Surrogate-model predictions

* BaO(110) (rock salt structure) with a Zn(0001) overlayer: estimated r2SCAN+rVV10 (remark: this method failed a lab check: a work of adhesion's change between two substrates) work of separation 1.1 J/m²
* Ti5Se4(110)/ThP(100): estimated r2SCAN+rVV10 work of separation 1.06 J/m²
* Pm-3m TmAu(111) on Cmcm HfSi2(010): estimated r2SCAN+rVV10 work of separation 2.82 J/m²
* Pmmn Ag3Sn(100) on P63/mmc LiO(0001): estimated r2SCAN+rVV10 (remark: this method failed a lab check: work of separation) work of separation 0.79 J/m²
* B-ended ReB2(0001) (rhenium diboride structure) with a Ni(001) overlayer: estimated r2SCAN+rVV10 (remark: this method has passed no lab check, and failed one on pairs that react) work of separation 4.51 J/m²
* monoclinic MoO2(010)/SnO2(101): estimated r2SCAN+rVV10 (remark: this method failed a lab check: work of separation) work of separation 2.29 J/m²
* ScNiBi(110)/ZnCl2(010): estimated r2SCAN+rVV10 work of separation 1.2 J/m²
* Co2B(101)/Cu2S(101): estimated r2SCAN+rVV10 (remark: this method failed a lab check: work of separation) work of separation 2.52 J/m²
* Pm-3m BaSnO3(110) on Fd-3m Mg2GeO4(110): estimated r2SCAN+rVV10 work of separation 3.29 J/m²
* InSb(110)/NaI(100): estimated r2SCAN+rVV10 work of separation 0.23 J/m²
* Y2BiO2(001)/PtGe2(110): estimated r2SCAN+rVV10 work of separation 2.32 J/m²
* P42/n Zr3Ge(100) on Cmcm ZrSi2(010): estimated r2SCAN+rVV10 work of separation 3.81 J/m²
* Pt6Si5(001)/Mo(110): estimated r2SCAN+rVV10 work of separation 4.44 J/m²
* V3Sn(111)/Dy(0001): estimated r2SCAN+rVV10 work of separation 3.16 J/m²
* Cu3Sn(100)/ScNi2(111): estimated r2SCAN+rVV10 work of separation 3.49 J/m²
* CuMnAs(001)/YMg(100): estimated r2SCAN+rVV10 work of separation 2.94 J/m²